Neither calculated nor measured, every value below is a machine-learned model's estimate of what the named method would find. Some random noise has been added.

Note that the estimated r²SCAN bulk-to-interface transfer energy (dopant energy at the best interface site minus that in the semiconductor) for Nb3Rh on Si(001) with the P_Si substitutional defect at the interface (remark: an idealized interface) is -0.7 eV.
Estimated r²SCAN puts the segregation energy for an extra scandium atom between lattice sites at the boundary between Ge(001) and a film of a-AlLaO3 (remark: an idealized interface; a learned potential made the glass) at about -4.27 eV.
The estimated r²SCAN result for the segregation energy (final minus initial energy as the dopant leaves the semiconductor interior for the best interface site) of titanium at an interstitial site sitting between the TaNi2Ga film and the Si(110) surface (remark: an idealized interface) is -1.7 eV.
For an extra nitrogen atom between lattice sites in the interfacial region of VRh3/Si(111) (remark: an idealized interface), the estimated r²SCAN energy of segregation (dopant at the optimal interface site minus dopant in the semiconductor) is -1.29 eV.
The segregation energy per dopant atom that estimated r²SCAN assigns to the GdSi/Ge(110) interface with an extra fluorine atom between lattice sites (remark: an idealized interface) is -3.4 eV.
Using estimated r²SCAN, we find that the interface segregation energy (referenced to the dopant inside the semiconductor, negative if the best interface site attracts it) for a single platinum interstitial at the interface of Sr5Ge3 on Si(110) (remark: an idealized interface) is -2.81 eV.
Estimated r²SCAN | substitutional sulfur at the Ni (fcc)/SiGe(110) interface (remark: an idealized interface) | best-site segregation energy (interface minus semiconductor interior) | -2.1 eV
In the case of palladium at an interstitial site at the interface of Lu3Si5 on Ge(110) (remark: an idealized interface), the interface segregation energy (lowest-energy interface site minus semiconductor bulk site) from estimated r²SCAN is -2.3 eV.
The interface segregation energy (lowest-energy interface site minus semiconductor bulk site) for an interface between Gd3Si5 and Si(110) containing a single indium atom replacing Si (remark: an idealized interface), according to estimated r²SCAN, is -1.5 eV.
Question: For a single chlorine interstitial in the interfacial region of LaPb3/Ge(001) (remark: an idealized interface), what is the interfacial segregation energy (energy at the preferred interface site, taking the semiconductor interior as zero) in estimated r²SCAN? Answer: -4.06 eV.
With estimated r²SCAN, the interfacial segregation energy for the antimony-on-Si substitution at the interface that SiGe(001) forms with Zr2Si (remark: an idealized interface) is -1.4 eV.
With exchange and correlation described by estimated r²SCAN, the bulk-to-interface segregation energy for the Ti5Ge3/Ge(001) interface with boron on the Ge sublattice (remark: an idealized interface) is -0.28 eV.
The estimated r²SCAN functional places the segregation energy (energy change on moving the dopant from inside the semiconductor to its most stable interface site) for one tantalum atom in an interstitial position at the junction of FeB4 and SiGe(001) (remark: an idealized interface) at -4.2 eV.
Result for a single iron interstitial in the interfacial region of a-Ga0.9Al0.1O1.5/Si(001) (remark: an idealized interface; a learned potential made the glass), estimated r²SCAN level, bulk-to-interface segregation energy: 0.1 eV.
For one manganese atom in an interstitial position at the PdSi/Ge(001) interface (remark: an idealized interface), we find the estimated r²SCAN minimum segregation energy (interface minus semiconductor interior, at the most favourable site) to be -2.1 eV.
